Approximate values: calculated results with some random noise added.

At the approximate HSE06 hybrid DFT level, the binding energy (positive means attraction) for neutral defects for Ga on Sb's site next to a vacancy of Sb in zinc-blende GaSb (F-43m) (remark: Ga_Sb–v_Sb(0) may not be converged; Ga_Sb–v_Sb can rearrange into a lower defect; Ga_Sb(0) may not be converged; v_Sb can rearrange into a lower defect) is about 0.50 eV.
According to approximate HSE06 hybrid DFT, the binding energy (positive means attraction) for neutral defects for the vacancy–B complex (V_Be–B_Be) in wurtzite BeO (P63mc, No. 186) equals 7.5 eV.
The approximate HSE06 hybrid DFT value of the binding energy (positive means attraction) for neutral defects for the Li–In complex (Li_i–In_Ge) in diamond-cubic Ge (Fd-3m, No. 227) is 0.9 eV.
Estimated binding energy (positive means attraction) for neutral defects for the Sr–Al complex (Sr_Hf–Al_Hf) in ferroelectric orthorhombic HfO2 (remark: the host may rearrange around Al_Hf–Sr_Hf(0)) (approximate HSE06 hybrid DFT): 1.8 eV.
Using approximate HSE06 hybrid DFT, we find that the binding energy (positive means attraction) for neutral defects for the H–Al complex (H_i–Al_Zr) in monoclinic ZrO2 is about 5.36 eV.
Property: binding energy (positive means attraction) for neutral defects; system: the H–Na complex (H_i–Na_Ca) in alpha-CaF2; approximate HSE06 hybrid DFT value: about 6.4 eV.
The binding energy (positive means attraction) for neutral defects for the H–H complex (H_i–H_i) in diamond-cubic Ge, according to approximate HSE06 hybrid DFT, is about 2.38 eV.
The binding energy (positive means attraction) for neutral defects that approximate HSE06 hybrid DFT assigns to the N–Al complex (N_O–Al_Zn) in wurtzite ZnO is 1.97 eV.
For the F–Nb complex (F_i–Nb_Hf) in monoclinic HfO2 (remark: Nb_Hf–F_i can rearrange into a lower defect; the host may rearrange around F_i(0); F_i can rearrange into a lower defect), the binding energy (positive means attraction) for neutral defects expected from approximate HSE06 hybrid DFT is 2.94 eV.
Note on the vacancy–Al complex (V_N–Al_Si) in sinoite (Si2N2O) (remark: Al_Si–v_N can rearrange into a lower defect; v_N(0) can rearrange into a lower defect; v_N can rearrange into a lower defect): binding energy (positive means attraction) for neutral defects with approximate HSE06 hybrid DFT is 4.12 eV.
In approximate HSE06 hybrid DFT, the binding energy (positive means attraction) for neutral defects associated with the Zr–Al complex (Zr_Hf–Al_Hf) in baddeleyite-type HfO2 is about -0.23 eV.
Method: approximate HSE06 hybrid DFT; property: binding energy (positive means attraction) for neutral defects; structure: the vacancy–Al complex (V_Zn–Al_Zn) in zincite (ZnO); value: 2.17 eV.
The approximate HSE06 hybrid DFT number for the binding energy (positive means attraction) for neutral defects of Mg on Ti's site next to Na on Sr's site in tetragonal SrTiO3 (I4/mcm) (remark: sensitive to the host's soft mode; the perfect host can distort, which the reference lacks; the host may rearrange around Mg_Ti–Na_Sr(0); the host may rearrange around Mg_Ti(0)) is 0.44 eV.
Our approximate HSE06 hybrid DFT estimate of the binding energy (positive means attraction) for neutral defects for La on Hf's site next to Sc on Hf's site in HfO2 (Pca21) (remark: the host may rearrange around La_Hf–Sc_Hf(0)) is 1.05 eV.
